Approximate values: calculated results with some random noise added.

Approximate HSE06 | the chlorine interstitial at the interface between In0.5Al0.5P and the In0.5Ga0.5P(001) substrate (sheet concentration of 1.55×10¹⁴ atoms/cm²) | energy of an interstitial in bulk In0.5Ga0.5P relative to the main interface site | about 0.14 eV
Approximate PBE0 predicts the binding energy of the complex (energy cost of separating the pair) for N(O)⁻ + Si(Ge)⁰ -> (N(O)-Si(Ge))⁻ for the N(O)–Si(Ge) pair in argutite (GeO2) to be -0.49 eV.
The approximate HSE06 prediction for the migration barrier for 3D percolation of diffusion of interstitial Mo in CdTe (1+ charge state, unpaired electrons: 5) is 0.2 eV.
Density functional theory with approximate PBE0 puts the transition level (0/2-) above Ev for the P(Si)–P(Si) pair in zircon-type HfO4Si at 6.4 eV.
For reference, the approximate r2SCAN binding energy of the complex (energy cost of separating the pair) for Au(Si)⁻ + Ga(Si)⁻ -> (Au(Si)-Ga(Si))²⁻ for the Au(Si)–Ga(Si) pair in Si is -0.05 eV.
Our approximate r2SCAN estimate of the ΔE vs. main interface site (Ge site, atomic layer 1 of Ge) for an interstitial Cu atom at the GaAs-on-Ge(001) interface (sheet concentration of 1.55×10¹⁴ atoms/cm²) (remark: another sort of site lies lower) is -0.73 eV.
For the acceptor level (0/-) below Ec for the Y(Al)–Zr(Al) pair in α-Al2O3, the approximate HSE06 value is 0.9 eV.
When Te_N at the Al0.25Ga0.75N/GaN(0001) interface (sheet concentration of 2.85×10¹⁴ atoms/cm²) is treated with approximate HSE06, the energy change on moving the impurity from the interior of GaN to the interior of Al0.25Ga0.75N is about 0.10 eV.
With approximate dielectric-dependent hybrid with spin–orbit coupling, the VBO (β-Al0.25In0.5Ga1.25O3 relative to β-Al0.25In0.25Ga1.5O3) for the interface of β-Al0.25In0.5Ga1.25O3 with β-Al0.25In0.25Ga1.5O3 on a (010) β-In0.5Ga1.5O3 substrate (remark: this method failed a lab check: barrier for holes) is about 0.02 eV.
Note on the interface of GaP0.5As0.5 with In0.125Al0.6875Ga0.1875P on a (110) GaAs0.5P0.5 substrate: VBO (GaAs0.5P0.5 relative to In0.125Al0.6875Ga0.1875P) with approximate HSE06 with spin–orbit coupling is 0.63 eV.
Estimated binding energy of the complex (energy cost of separating the pair) for neutral pair from neutral constituents for the B(Si)–Ge(Si) pair in alpha-quartz O2Si (approximate HSE06): about -0.36 eV.
Turning to an interstitial Na atom at the GaAs-on-Ge(001) interface (sheet concentration of 0.78×10¹⁴ atoms/cm²), the approximate r2SCAN interfacial segregation energy relative to bulk GaAs amounts to about -0.2 eV.
